Formula & Symmetry & Theory & Largest squared electromechanical coupling factor for thickness-shear vibration [%] \\
\hline
Sr$_{2}$LaInSe$_{5}$ & Cmc2$_{1}$ & ML-r2SCAN+rVV10 and r2SCAN & 1.6 \\